Surrogate-model predictions:

[ML-r²SCAN+rVV10, quasi-harmonic to first order] K7Bi5 (Cm): mean linear thermal expansion at 300 K by r2SCAN = 27.5 10⁻⁶/K
[ML-HSE06+SOC] AlGaAs (Al fraction 0.125)/GaP heterostructure, (001) orientation, at the in-plane lattice constant of GaAs (remark: this method failed a lab check): electron barrier from the first layer into the second = -0.06 eV
[ML-r²SCAN with HSE06's shift] B0.79Ti0.21O1.6 glass (remark: a learned potential made the glass; this method failed a lab check): estimated Tauc gap = 4.78 eV
[ML-PBEsol] SrCu3P2 (C2/m): shear modulus = 45.6 GPa
[ML-r2SCAN] Ba2La6NbCr3Ru2 (P-3m1): estimated band gap = 0.00 eV
[an ML model of the study of a defect (r²SCAN, against HSE06's band edges)] UO2(IO3)2 (P21/c), interstitial Sr (remark: further charges may be stable): defect's formation energy in mid-gap, under the growth that favours it = 2.68 eV
[ML-r2SCAN] Li2PdF6 (P42/mnm): electronic permittivity = 2.77
[ML-r2SCAN] SiSn5O12 (Cmmm): shear modulus = 108 GPa
[ML-r²SCAN+U] YCrWO6 (P-31c): mean electron mass = 2.32 m_e
[ML-r2SCAN] Sc32B5C15 (P63mc), (11-22) surface: work function = 3.20 eV
[ML-r2SCAN] Sc2Cu2Ni (Immm): bulk modulus = 110 GPa
[ML-r2SCAN] BaZr6Cd2O15(100) slab (Cmc21): surface energy = 1.05 J/m2
[ML-r2SCAN] CdSbS2Br (C2/m): shear modulus = 17.5 GPa
[ML-r2SCAN] CaNiGeO4 (Cmcm): mean electron mass = 0.42 m_e
[ML-r²SCAN+U] Rh2V4O9(11-1) slab (P2/c), from the bulk band edges: ionization energy = 4.87 eV
[ML-r2SCAN] B in Al at 550 K: free energy of segregation to grain boundaries = -0.82 eV
[ML-HSE06] BaZn2F6(10-11) slab (P-31m), from the bulk band edges: ionization energy = 9.19 eV
[ML-r²SCAN+rVV10] silicon-hydrogen glass (91 at.% Si and 9 at.% H, ρ = 2.414 g/cm³) (remark: a learned potential made the glass): Young's modulus = 116 GPa
[ML-r²SCAN with HSE06 band edges] Hf5Ge3 on c-BN(110) (remark: this method failed a lab check): electron barrier = 3.02 eV
[ML-r²SCAN+rVV10 with HSE06 band edges] hexagonal MoTe2 (0001)/P-AuBr (001) interface: valence offset (film less substrate) = 0.71 eV
[ML-r2SCAN] ZrWMn (Imma): plasma frequency = 3.16 eV
[ML-r2SCAN] β-tungsten, single tin impurity atom: heat of solution from its element = 1.64 eV
[ML-r2SCAN] Mg2ScIrO6 (R3): mean electron mass = 5.4 m_e
[ML-r2SCAN] Th5N6H2 (R-3m) (remark: without LO-TO splitting): top optical phonon = 1121 cm-1
[ML-r2SCAN] Mo3SClF23 (P1), (010) surface: surface energy = 0.03 J/m2
[ML-r2SCAN] Ag (Fm-3m), dilute Si solute: heat of solution from its element = 0.88 eV
[ML-r2SCAN] Ru (ruthenium) (P63/mmc), single sulfur impurity atom: heat of solution from its element = 1.65 eV
[ML-r²SCAN with HSE06 band edges] HgZnSe2 (Pna21), mercury self-interstitial (Hg_i), at the defect's most favorable μ limit (remark: further charges may be stable): formation energy with Fermi level in mid gap = 1.18 eV
[ML-r2SCAN] YSi (yttrium monosilicide) (P213), (110) face: work function = 3.54 eV
[ML-r²SCAN with hybrid band edges] a-Si0.9Nb0.1O2.05 in contact with GaAs (remark: a learned potential made the glass; this method failed a lab check): electron barrier = 2.74 eV
[ML-r2SCAN] VRhGe4(10-2) slab (P21/m): work function = 4.50 eV
[ML-r²SCAN+rVV10] Hf0.6In0.4O1.8 glass (remark: a learned potential made the glass): density = 8.47 g/cm³